Predictions of a model fitted to DFT for known or invented materials:

When a neutral missing Sb atom in NbSnSb (#129) (μ_Sb at the Sb-rich limit) is calculated with ML-DFT (r2SCAN), the E_form is 2.5 eV.
We ran ML-DFT (r2SCAN) on a neutral O vacancy in K2BeO2 (P21/c) (O-rich) and found that its E_form is 6.1 eV.
We ran ML-DFT (r2SCAN) on a neutral missing N atom in Be₂BCN (#59) (μ_N at the N-rich limit) and found that its E_form is 5.9 eV.
When a neutral missing Te atom in Bi₄SnTe₇ (#164) (μ_Te at the Te-rich limit) is calculated with ML-r²SCAN+rVV10, the E_form is 1.8 eV.
We ran ML-DFT (r2SCAN) on a neutral Ba vacancy in Ba3SeF3 (R-3) (Ba-rich) and found that its E_form is 1.8 eV.
When a neutral missing Ni atom in TaCoNi₂ (#38) (μ_Ni at the Ni-rich limit) is calculated with ML-DFT (r2SCAN), the E_form is 1.9 eV.
When a neutral missing N atom in Ca₂Fe₂Au₂N (#12) (μ_N at the N-rich limit) is calculated with ML-DFT (r2SCAN), the E_form is 2.7 eV.
When a neutral Sc vacancy in Sc6PTe3S2 (C2/m) (Sc-rich) is calculated with ML-DFT (r2SCAN), the E_form is 1.5 eV.
When a neutral missing Y atom in YPt₅Mn₂ (#139) (μ_Y at the Y-rich limit) is calculated with ML-DFT (r2SCAN), the E_form is 4.9 eV.
We ran ML-r²SCAN+rVV10 on a neutral missing In atom in Cu₂InSe₃ (#9) (μ_In at the In-rich limit) and found that its E_form is 3.2 eV.
When a neutral Co vacancy in Mn2CoPt3 (C2) (Co-rich) is calculated with ML-DFT (r2SCAN), the E_form is 1.3 eV.
We ran ML-DFT (r2SCAN) on a neutral missing La atom in La₅Zn₄Ge (#12) (μ_La at the La-rich limit) and found that its E_form is 1.9 eV.